Estimates, from a fitted model

For each compound: ML-estimated bandgap [eV]; ML-estimated modulus of rigidity [gigapascals]; ML-estimated highest Γ-point phonon frequency [cm⁻¹]; ML-estimated enthalpy of formation ΔH_f [eV per atom]
AuSF7 | 3.95 3.85 960 -1.5
Zn0.9Cd0.1Se | 2.52 26.6 230 -0.8
Cu2SbClO4 | 2.22 29.1 770 -1.1
AgZrCsTe3 | 0.53 13.4 190 -0.9
In0.95Sn0.05GaS3 [P61] | 2.82 19.4 400 -0.9
Nb5Cs3Te3O23 | 3.38 43.0 950 -2.2
LiNb0.8Ta0.2O3 [No. 161] | 3.89 65 890 -2.8
BaCa6P3.8V0.2O17 | 4.32 45.6 1100 -3.3